Surrogate-model predictions

Q: What does ML-estimated r2SCAN+rVV10 give for a Nb2C(100)/SrCO3(001) stack (remark: this method failed a lab check: work of separation)?
A: The work of separation is 1.92 J/m².

Task: estimate the ML-estimated r2SCAN+rVV10 result for a Na(100)/CrB(010) stack.
Answer: work of separation 1.25 J/m²

Task: estimate the ML-estimated r2SCAN+rVV10 result for RuAl(110) on Y-ended YB2(0001) (aluminium diboride structure) (remark: this method has passed no lab check, and failed one on pairs that react).
Answer: work of separation 3.43 J/m²

Task: estimate the ML-estimated r2SCAN+rVV10 result for Im-3m Fe(100) on Fm-3m ScSe(100).
Answer: work of separation 1.99 J/m²

Task: estimate the ML-estimated r2SCAN+rVV10 result for a NbB(111)/YZn(110) stack.
Answer: work of separation 3.09 J/m²

Q: What does ML-estimated r2SCAN+rVV10 give for Im-3m Li(110) on Fm-3m VH2(111)?
A: The work of separation is 1.45 J/m².

Q: What does ML-estimated r2SCAN+rVV10 give for Pnma SnSe(100) on C2/m AlNbO4(20-1)?
A: The work of separation is 0.26 J/m².

Task: estimate the ML-estimated r2SCAN+rVV10 result for an In(110)/CdAs2(100) stack (remark: this method failed a lab check: work of separation).
Answer: work of separation 0.95 J/m²

Task: estimate the ML-estimated r2SCAN+rVV10 result for Pm-3n Nb3Pt(100) on R-3m Sb(0001).
Answer: work of separation 2.49 J/m²

Task: estimate the ML-estimated r2SCAN+rVV10 result for an YSe(100)/Nb3Pt(100) stack.
Answer: work of separation 2.21 J/m²

Q: What does ML-estimated r2SCAN+rVV10 give for a Cr3C(010)/rhombohedral Ga2O3(10-11) stack (remark: this method failed a lab check: work of separation)?
A: The work of separation is 3.79 J/m².

Q: What does ML-estimated r2SCAN+rVV10 give for a RbTmO2(10-14)/BeF2(10-11) stack?
A: The work of separation is 0.82 J/m².

Task: estimate the ML-estimated r2SCAN+rVV10 result for a bcc W(110)/rhombohedral LaAlO3(10-14) stack (remark: this method failed a lab check: work of separation).
Answer: work of separation 1.85 J/m²

Q: What does ML-estimated r2SCAN+rVV10 give for a Ta2Ni(101)/V2AlC(0001) stack?
A: The work of separation is 5.13 J/m².

Q: What does ML-estimated r2SCAN+rVV10 give for a CoSn2(100)/Mo3Ge(110) stack?
A: The work of separation is 3.98 J/m².

Q: What does ML-estimated r2SCAN+rVV10 give for a SmRh(110)/Cu(111) stack?
A: The work of separation is 2.89 J/m².

Task: estimate the ML-estimated r2SCAN+rVV10 result for a Rh(001) coating on TaN(110) (rock salt type) (remark: this method has passed no lab check, and failed one on pairs that react).
Answer: work of separation 5.23 J/m²

Task: estimate the ML-estimated r2SCAN+rVV10 result for a Zr5Te4(110)/InI(001) stack (remark: this method failed a lab check: work of separation).
Answer: work of separation 0.5 J/m²

Q: What does ML-estimated r2SCAN+rVV10 give for Pm-3m CoAl(110) on Pmmn RuB2(001)?
A: The work of separation is 3.38 J/m².

Q: What does ML-estimated r2SCAN+rVV10 give for Pnma La2TiO5(100) on Pm-3m KZnF3(110)?
A: The work of separation is 1.59 J/m².

Q: What does ML-estimated r2SCAN+rVV10 give for P63/mmc Hf(0001) on Cmcm Hf3AlN(001)?
A: The work of separation is 4.04 J/m².

Q: What does ML-estimated r2SCAN+rVV10 give for Pt(111) on Si2N2O(010) (sinoite structure) (remark: this method failed its lab check)?
A: The work of separation is 2.22 J/m².

Task: estimate the ML-estimated r2SCAN+rVV10 result for Pnma HfSi(210) on Fm-3m HfN(100).
Answer: work of separation 1.89 J/m²

Task: estimate the ML-estimated r2SCAN+rVV10 result for a Nb3B4(101)/V(110) stack.
Answer: work of separation 5.11 J/m²